compound  method  remark  result
melt-quenched amorphous As0.28Te0.63Se0.09  ML-r²SCAN+D3  a learned potential made the glass  predicted band gap excluding tail states 1.00 eV
amorphous Sb49Al30La21 oxynitride with 25% N  ML-r2SCAN  a learned potential made the glass  predicted band gap (tail states included) 2.41 eV
melt-quenched amorphous Si0.18Sb0.21Te0.09Se0.52  ML-r²SCAN+D3  a learned potential made the glass  predicted band gap excluding tail states 1.78 eV
melt-quenched amorphous Ga0.1Si0.04Se0.29S0.57  ML-r²SCAN+D3  a learned potential made the glass  predicted band gap excluding tail states 1.64 eV